Surrogate-model predictions for known or invented materials

Formula & Space group & Method & Predicted band-gap energy [eV] \\
\hline
Pt4Cu5Ag & Pmmm & ML-r2SCAN meta-GGA & 0.00 \\